PdIr intermetallic (room temperature) — ML-estimated enthalpy of formation ΔH_f: 0.09 eV/atom
CdSeO₄ (cadmium selenate) (Pnma) (room temperature) — ML-estimated enthalpy of formation ΔH_f: -1.09 eV/atom
Y5O3 (room temperature) — ML-estimated enthalpy of formation ΔH_f: -2.48 eV/atom
strontium erbium oxide (Sr₃Er₄O₉) (room temperature) — ML-estimated enthalpy of formation ΔH_f: -3.66 eV/atom
cerium sulfide (Ce₇S₃) (room temperature) — ML-estimated enthalpy of formation ΔH_f: -1.46 eV/atom
Ni₃Rh intermetallic (room temperature) — ML-estimated enthalpy of formation ΔH_f: -0.12 eV/atom
cobalt antimonide (Co₂Sb) (room temperature) — ML-estimated enthalpy of formation ΔH_f: -0.02 eV/atom
sodium samarium fluoride (NaSmF₄) (P-6) (room temperature) — ML-estimated enthalpy of formation ΔH_f: -4.01 eV/atom